These calculated values have been blurred a little, so none is exact

## 4H-SiC, first-neighbour pair formed by a single C interstitial and B at a site normally held by Si
approximate HSE06 results
complex binding energy, B_Si(-1) + C_i(+2) → B_Si–C_i(+1): 4.16 eV

## HfZrO4 [Pc], N on the O sublattice and a single W atom replacing Hf side by side, an ordered alloy
approximate HSE06 results
remark: a level of N_O–W_Hf may be missing
transition level above valence band (+1/0): 3.06 eV

## α-quartz SiO2, one B atom in place of a host Si atom in the first coordination shell of N at a site normally held by O
approximate HSE06 results
transition level below conduction band (-1/-2): 1.84 eV

## alpha-GaN, Mg on the Ga site next to a missing Ga atom
approximate HSE06 results
remark: the host may rearrange around Mg_Ga–v_Ga(+1); Mg_Ga–v_Ga can rearrange into a lower defect
stabilization energy of the pair in Mg_Ga(0) + v_Ga(+1) → Mg_Ga–v_Ga(+1): 1.09 eV

## c-Si, one Pt atom in place of a host Si atom as a nearest neighbour of Se on the Si sublattice
approximate HSE06 results
binding energy at E_F = the conduction band's bottom: 1.44 eV

## β-Ga2O3, substitutional Mo on the Ga sublattice
approximate HSE06 results
transition level for +1/0 relative to the VBM: 2.99 eV

## diamond-cubic Ge [Fd-3m], S on the Ge site paired with a vacancy on the Ge site
approximate HSE06 results
0/-1 charge-state transition energy above the VBM: -0.1 eV

## InGaZnO4 [P2/m], complex of hafnium substituting for indium and substitutional hafnium on the indium sublattice, an ordered alloy
approximate HSE06 results
binding energy, neutral complex from neutral partners: 0.38 eV

## monoclinic HfO2, complex of the F-on-O substitution and C occupying one O site at nearest-neighbour separation
approximate HSE06 results
E_C − ε(+4/+2): 3.11 eV

## wurtzite AlN [P63mc], O_N substitutional defect next to Mg occupying one Al site
approximate HSE06 results
pair binding energy for a Fermi level at the valence band's top: 0.49 eV

## α-Al2O3, lithium atom occupying an aluminum site
approximate HSE06 results
remark: the host may rearrange around Li_Al(+2); the host may rearrange around Li_Al(+1)
thermodynamic +2/+1 level above the valence band: 0.14 eV

## monoclinic ZrO2 [P21/c], O_i-O_i pair
approximate HSE06 results
remark: O_i–O_i(0) is lower with its parts further apart
0/-2 level, VBM-referenced: 2.09 eV